Estimates for ideal, clean interfaces

hexagonal Mg(0001) grown on NaCl-type ThGe(100) by ML-estimated r²SCAN+rVV10 → W_sep 1.35 J/m^2
perovskite YScO3(100) grown on monoclinic LaTaO4(001) by ML-estimated r²SCAN+rVV10 → W_sep 1.63 J/m^2
R-3m PtCoO2(01-12) on Fm-3m NdTe(100) by ML-estimated r²SCAN+rVV10 → W_sep 2.16 J/m^2
tetragonal SnO2(110) grown on monoclinic BeP2(11-1) by ML-estimated r²SCAN+rVV10 → W_sep 1.53 J/m^2
bcc Nb(111) grown on WC-type ZrTe(10-10) by ML-estimated r²SCAN+rVV10 → W_sep 2.03 J/m^2
hexagonal Cd(10-10) grown on hexagonal Nb2AlC(0001) by ML-estimated r²SCAN+rVV10 → W_sep 3.45 J/m^2
tetragonal CuAl2(101) grown on orthorhombic SrSn(001) by ML-estimated r²SCAN+rVV10 → W_sep 1.39 J/m^2
P6/mmm ScB2(0001) on Pm-3m CuAu3(100) by ML-estimated r²SCAN+rVV10 → W_sep 3.93 J/m^2
tetragonal NbP(101) grown on hexagonal Sc2O2S(0001) by ML-estimated r²SCAN+rVV10 (remark: this method failed a lab check: work of separation) → W_sep 0.99 J/m^2
R-3m Sr3P2O8(01-12) on R-3 ZnPtF6(01-12) by ML-estimated r²SCAN+rVV10 → W_sep 0.8 J/m^2
cubic Pd3Sn(110) grown on hexagonal SrAg5(0001) by ML-estimated r²SCAN+rVV10 → W_sep 2.67 J/m^2
Al(111) on MgSiN2(100) (β-NaFeO2 structure) by ML-estimated r²SCAN+rVV10 (remark: this method failed its lab check) → W_sep 1.87 J/m^2
Sn-terminated Ti2SnC(0001)–Be(0001) interface by ML-estimated r²SCAN+rVV10 (remark: this method has passed no lab check, and failed one on pairs that react) → W_sep 1.61 J/m^2
Fd-3m LaRh2(111) on Fm-3m Rh(111) by ML-estimated r²SCAN+rVV10 → W_sep 3.58 J/m^2
tetragonal W2B(101) grown on hexagonal Ti2InN(0001) by ML-estimated r²SCAN+rVV10 → W_sep 5.4 J/m^2
tetragonal MoSi2(001) grown on sillenite Bi12SiO20(100) by ML-estimated r²SCAN+rVV10 (remark: this method failed a lab check: work of separation) → W_sep 1.69 J/m^2
tetragonal CuGaSe2(110) grown on rhombohedral TlErS2(0001) by ML-estimated r²SCAN+rVV10 → W_sep 0.19 J/m^2
I41md NbAs(101) on C2/m SrBi2O4(100) by ML-estimated r²SCAN+rVV10 (remark: this method failed a lab check: work of separation) → W_sep 0.65 J/m^2
monoclinic MoO2(10-1) grown on layered LiNbO2(0001) by ML-estimated r²SCAN+rVV10 (remark: this method failed a lab check: work of separation) → W_sep 1.32 J/m^2
P6/mmm YCo5(0001) on P63/mmc GaS(0001) by ML-estimated r²SCAN+rVV10 (remark: this method failed a lab check: work of separation) → W_sep 1.13 J/m^2
cubic HfRu(110) grown on hexagonal TaS2(0001) by ML-estimated r²SCAN+rVV10 → W_sep 2.51 J/m^2
Pnma PdGe(101) on Fm-3m Mg2Sn(111) by ML-estimated r²SCAN+rVV10 (remark: this method failed a lab check: work of separation) → W_sep 1.6 J/m^2
tetragonal BaO2(110) grown on orthorhombic Ca2Ge(100) by ML-estimated r²SCAN+rVV10 → W_sep 0.98 J/m^2
C15 LuIr2(110) grown on monoclinic Ga2Se3(010) by ML-estimated r²SCAN+rVV10 (remark: this method failed a lab check: work of separation) → W_sep 2.26 J/m^2
tetragonal MnF2(100) grown on cubic KMgF3(100) by ML-estimated r²SCAN+rVV10 → W_sep 0.52 J/m^2
C15 ScNi2(111) grown on monoclinic XeF3(10-1) by ML-estimated r²SCAN+rVV10 (remark: this method failed a lab check: work of separation) → W_sep 8.26 J/m^2
orthorhombic Cu3Sn(001) grown on trigonal Ag2BaS2(0001) by ML-estimated r²SCAN+rVV10 (remark: this method failed a lab check: work of separation) → W_sep 1.12 J/m^2
orthorhombic CaTi2O4(001) grown on hexagonal ScB2(10-11) by ML-estimated r²SCAN+rVV10 → W_sep 1.92 J/m^2
I41md NbP(101) on P42/mnm ZnF2(110) by ML-estimated r²SCAN+rVV10 (remark: this method failed a lab check: work of separation) → W_sep 0.82 J/m^2
Fd-3m La2Zr2O7(110) on Cmc21 K2Se3(100) by ML-estimated r²SCAN+rVV10 → W_sep 0.46 J/m^2
hexagonal ZrNi3(10-10) grown on antiperovskite Ti3InN(100) by ML-estimated r²SCAN+rVV10 → W_sep 4.07 J/m^2
MgSiN2(100)–Sc(0001) interface by ML-estimated r²SCAN+rVV10 (remark: this method failed its lab check) → W_sep 2.81 J/m^2